Task: estimate the ML-r²SCAN result for SrCaSeSO₆ (space group I4/mmm).
Answer: isotropic average of the lattice thermal conductivity tensor at 300 K without isotopic disorder (phonon Boltzmann equation, r2SCAN meta-GGA) 2.22 W/m-K

Task: estimate the ML-r²SCAN result for LiAgAu2Ti2O6 (space group Cmcm).
Answer: high-frequency dielectric constant ε_∞ (r2SCAN) 8.0